Formula & Symmetry & Functional & Electron effective mass [m_e] \\
\hline
orthorhombic K$_{2}$Sr$_{3}$CaSb$_{2}$As$_{2}$ & P222$_{1}$, #17 & ML-r2SCAN+rVV10 & 0.59 \\